ML-HSE gives a F-for-S substitution in CsLuZnS3 (Cmcm, No. 63) (remark: further charges may be stable) a (+/0) charge transition level above the VBM of 2.92 eV.

ML-r2SCAN+rVV10 predicts that 1L-BiOBr contacted by tin(101) has an ideal work of separation (unrelaxed) of 0.26 J/m².